formula & space group & method & remark & highest-frequency Γ mode without LO–TO splitting [cm^-1] \\
\hline
Na5Tb4Si4O16F & I-4 & ML-DFT (r2SCAN) & without LO-TO splitting & 994 \\
TmTaO4 & P31c & ML-hybrid DFT (HSE06) & without LO-TO splitting & 846 \\
TiOF2 & Immm & ML-r2SCAN+rVV10 & without LO-TO splitting & 833 \\
GdYAlGaO6 & P2_1/m & ML-r2SCAN+U & without LO-TO splitting & 727 \\
CsHgBeF6 & Cc & ML-DFT (r2SCAN) & without LO-TO splitting & 797 \\
BaGa2SiSbTe4 & P-1 & ML-DFT (r2SCAN) & without LO-TO splitting & 422 \\
ScRh3 & P2/m & ML-DFT (r2SCAN) & without LO-TO splitting & 260 \\
Na2TcCl6 & Fm-3m & ML-r2SCAN+rVV10 & without LO-TO splitting & 349 \\
Mn2CrSnCl4F4 & P-1 & ML-r2SCAN+U & without LO-TO splitting & 418 \\
Mg4MnS5 & C2/m & ML-DFT (r2SCAN) & without LO-TO splitting & 337 \\
DyGaO3 & Fddd & ML-DFT (r2SCAN) & without LO-TO splitting & 727 \\
Rb2(AsF6)F2 & C2/m & ML-DFT (r2SCAN) & without LO-TO splitting & 734 \\
C16H17NO4 & P2_1 & ML-DFT (r2SCAN) & without LO-TO splitting & 3209 \\
CaPbF4 & Cmc2_1 & ML-PBEsol+U & without LO-TO splitting & 412 \\
Fr2PbCl6 & Fm-3m & ML-r2SCAN+rVV10 & without LO-TO splitting & 270 \\
ZnGa6SiAs8 & F-43m & ML-HSEsol & without LO-TO splitting & 376 \\
Li2ScAlS4 & C2 & ML-DFT (r2SCAN) & without LO-TO splitting & 413 \\
Ca2FeTaO6 & P2_1/m & ML-r2SCAN+U+rVV10 & without LO-TO splitting & 835 \\
Cu2AgB3F15 & P1 & ML-DFT (r2SCAN) & without LO-TO splitting & 1168 \\
Ho2ZnS4 & R32 & ML-r2SCAN+rVV10 & without LO-TO splitting & 363 \\
Ag2NiSiO4 & P-1 & ML-hybrid DFT (HSE06) & without LO-TO splitting & 930 \\
MgV3O8 & Cm & ML-r2SCAN+U & without LO-TO splitting & 978 \\
KNa3TcO5 & C2/m & ML-DFT (r2SCAN) & without LO-TO splitting & 785 \\
Li3Y3InFeN6 & P212121 & ML-DFT (r2SCAN) & without LO-TO splitting & 676 \\